Machine-learning estimates, not calculations

ML-HSE06 gives one Y atom in place of a host Si atom in the first coordination shell of a single Ga atom replacing Si in quartz (SiO2) (P3221) a binding energy (positive if they attract) (Ga_Si(-1) + Y_Si(-1) → Ga_Si–Y_Si(-2)) of -1.15 eV.

ML-estimated HSE06 gives the Ge_C-Mg_Si complex in 4H-SiC (P63mc) a binding energy of the neutral pair of 1.12 eV.

ML-HSE06 gives Be on In's site next to Si on In's site in bixbyite In2O3 (Ia-3) a binding energy of the complex formed via Be_In(0) + Si_In(+1) → Be_In–Si_In(+1) of 0.72 eV.

ML-predicted HSE06 predicts that a nearest-neighbor pair of a Fe interstitial and Na on the Sr site in tetragonal SrTiO3 (I4/mcm) has an energy gain upon Na_Sr(-1) + Fe_i(+3) + h⁺ → Na_Sr–Fe_i(+3) of 0.6 eV.

estimated HSE06 gives substitutional tin on the cerium sublattice beside phosphorus at a cerium site in fluorite CeO2 a neutral binding energy of 0.46 eV.

ML-estimated HSE06 gives S at a site normally held by P with Sb on the Ga sublattice as its nearest neighbour in zinc-blende GaP a complex binding energy, S_P(+1) + Sb_Ga(0) → S_P–Sb_Ga(+1) of 0.56 eV.

ML-estimated HSE06 predicts that substitutional beryllium on the aluminum sublattice next to a hafnium atom occupying an aluminum site in α-Al2O3 (R-3c) has a pair binding energy (Be_Al(-1) + Hf_Al(0) → Be_Al–Hf_Al(-1)) of 0.4 eV.

ML-HSE06 gives a complex of a Cu_i interstitial and an extra, interstitial K atom in ferroelectric orthorhombic HfO2 a complex binding energy for total charge +2 of 0.02 eV.